# ML estimates for known or invented materials (not simulated directly)

We ran ML-HSE06 + spin-orbit coupling on Al$_{0.375}$Ga$_{0.625}$Sb/Cd$_{0.9375}$Mg$_{0.0625}$S$_{0.0625}$Se$_{0.9375}$ (substrate: GaSb(001)) (remark: this method failed a lab check) and found that its barrier height for electrons going from Al$_{0.375}$Ga$_{0.625}$Sb to Cd$_{0.9375}$Mg$_{0.0625}$S$_{0.0625}$Se$_{0.9375}$ is -0.97 eV.
We ran ML-r²SCAN+rVV10 with HSE06 band edges on SnS monolayer in contact with Hf(0001) (remark: this method failed a lab check) and found that its Schottky barrier height for electrons is 1.08 eV.
When amorphous Ga$_{18}$Ge$_{34}$Te$_{48}$ is calculated with ML-r²SCAN+D3 (remark: a learned potential made the glass), the predicted band gap excluding tail states is 1.12 eV.
We ran ML-r2SCAN on Li2YWO4(PO4) (Ibca) and found that its predicted band gap is 5.32 eV.
When SnFe$_3$Mg$_2$Se$_3$O$_3$ (P2$_1$/m, no. 11) is calculated with ML-r2SCAN (remark: without LO-TO splitting), the highest Γ-point phonon frequency is 558 cm⁻¹.
We ran ML-r2SCAN on sulfur in aluminum at 850 K and found that its segregation free energy at grain boundaries (ΔF$_{seg}$) is -1.02 eV.
When amorphous Na$_{52}$Te$_{48}$ is calculated with ML-r²SCAN with HSE06's shift (remark: a learned potential made the glass; this method failed a lab check), the predicted E$_{Tauc}$ is 1.77 eV.
We ran ML-r²SCAN+rVV10 on RuO$_2$(110) covered by W(110) (remark: this method failed a lab check) and found that its interfacial work of separation is 3.93 J/m².
We ran ML-r²SCAN+rVV10 on C$_{10}$H$_8$I$_2$MnN$_2$ (Pban, no. 50) (remark: without LO-TO splitting) and found that its highest Γ-point phonon frequency is 3244 cm⁻¹.
We ran ML-r²SCAN+rVV10 on NbHf$_3$S$_3$ (Pm-3m, no. 221) and found that its bulk modulus K is 156 GPa.
When the (-111) surface of SrZnCr(PO4)2 (P-1) (from the bulk band edges) is calculated with ML-r²SCAN+U, the ionisation energy is 4.93 eV.
When Li$_8$Si$_4$Po$_3$Te$_9$ (P1, no. 1) is calculated with ML-r²SCAN+rVV10, the valence-band hole effective mass is 1.19 m0.
We ran an ML model of the study of adsorption in HSE06+D4 (starting from r²SCAN's structures) on a (110)-oriented surface of Ba$_4$NaSiS$_4$ (I-4, no. 82) and found that its energy of adsorption of CO from the D4-corrected HSE06 hybrid functional is -0.84 eV.
We ran an ML model of a dielectric-dependent hybrid + spin-orbit coupling on K0.5Na0.5Nb0.5Sb0.5O3/CaSnO3 on La0.5Bi0.5ScO3(001) (remark: this method failed a lab check) and found that its barrier height for holes going from K$_{0.5}$Na$_{0.5}$Nb$_{0.5}$Sb$_{0.5}$O$_3$ to CaSnO$_3$ is 0.37 eV.
We ran ML-r2SCAN on the niobium–lanthanum anti-site defect pair in Nb$_2$LaKO$_7$ (Amm2, no. 38) (charge: 0) and found that its ΔE for site exchange of a nearby atom pair is 3.40 eV.
When amorphous SiO2/HfO2 with an oxide layer of Ge, at 10.9×10¹⁴ cations/cm² is calculated with ML-r2SCAN (remark: a learned potential made the glass; this method failed a lab check; the HfO2 is largely crystalline), the ΔV$_T$ is -0.060 V.